Values estimated by a neural network for real and hypothetical materials (not simulated directly)

Compound & Symmetry & Case & Functional & Remark & E(-1/0) - E_VBM [eV] \\
\hline
Nd₄Si₄O₅N₆ & P2₁3, cubic & Zr_Nd & ML-r2SCAN with HSE06 band edges & further charges may be stable; 4f levels left out & 4.3 \\
RuTeS & P21/c & Ru vacancy & ML-DFT-HSE06 & further charges may be stable & 0.6 \\